ML-r²SCAN+rVV10 gives intermetallic Y5Tl3 (I4/mcm) a total magnetic moment per atom of 0.01 Bohr magnetons per atom.

ML-DFT (r2SCAN) gives intermetallic WMn4Sn4 (C2/m) a reflectance at a wavelength of 650 nm of 57 %.

ML-DFT (r2SCAN) gives intermetallic Au2Ni2Cu3 (C2/m) a real part of the dielectric function at 633 nm of -10.

ML-r²SCAN+rVV10 and r²SCAN predicts that K4Al2In3SbP4 (C2) has a hole polaron coupling constant (Froehlich alpha) of 1.1.

ML-DFT (r2SCAN) predicts that Be6Cu9Si2Ni2W (I4/mmm) has a ħω of the lowest plasmon of 18 eV.

ML-DFT (r2SCAN) gives silver gallium aluminum sulfide (Ag3Ga2AlS6) (I-4) a highest longitudinal piezoelectric constant e of 0.3 C/m2.

ML-DFT (r2SCAN) gives MgZr4Sn8IrPd6 (P-4m2) an unscreened Drude ħω_p of 2.7 eV.

ML-DFT (r2SCAN) gives copper indium selenide (Cu3InSe4) (I-42m) a total DOS at the Fermi energy of 0.7 per eV per atom.